Mn(VO)2(PO4)2·4H2O in I4/m, No. 87 was studied in ML-r²SCAN+U, where its mean electron mass equals 10.5 electron masses. Within ML-DFT-r2SCAN, Ag2La6O9F2 in Cc is found to have a mean electron mass of 1.29 electron masses.